Ga<sub>0.25</sub>In<sub>0.75</sub>As/Ga<sub>0.4375</sub>Al<sub>0.5625</sub>Sb heterostructure (substrate: GaSb(001)) | ML-HSE06+SOC (remark: this method failed a lab check) | band offset VBM(In<sub>0.75</sub>Ga<sub>0.25</sub>As) − VBM(Al<sub>0.5625</sub>Ga<sub>0.4375</sub>Sb) -0.26 eV
In<sub>0.4375</sub>Ga<sub>0.5625</sub>P<sub>0.5625</sub>Sb<sub>0.4375</sub>/In<sub>0.0625</sub>Al<sub>0.5</sub>Ga<sub>0.4375</sub>As<sub>0.8125</sub>P<sub>0.1875</sub> heterostructure (substrate: InAs(001)) | ML-HSE06+SOC (remark: this method failed a lab check) | band offset VBM(In<sub>0.4375</sub>Ga<sub>0.5625</sub>P<sub>0.5625</sub>Sb<sub>0.4375</sub>) − VBM(In<sub>0.0625</sub>Al<sub>0.5</sub>Ga<sub>0.4375</sub>As<sub>0.8125</sub>P<sub>0.1875</sub>) 0.24 eV
GaN/Zn<sub>0.875</sub>Mg<sub>0.125</sub>O heterostructure (substrate: AlN(0001)) | ML-HSE06+SOC (remark: this method failed a lab check) | band offset VBM(GaN) − VBM(Mg<sub>0.125</sub>Zn<sub>0.875</sub>O) 0.00 eV
Ga<sub>0.8125</sub>In<sub>0.1875</sub>As/Hg<sub>0.125</sub>Cd<sub>0.875</sub>S<sub>0.9375</sub>Se<sub>0.0625</sub> heterostructure (substrate: GaAs(001)) | ML-HSE06+SOC (remark: this method failed a lab check) | band offset VBM(In<sub>0.1875</sub>Ga<sub>0.8125</sub>As) − VBM(Hg<sub>0.125</sub>Cd<sub>0.875</sub>S<sub>0.9375</sub>Se<sub>0.0625</sub>) 1.20 eV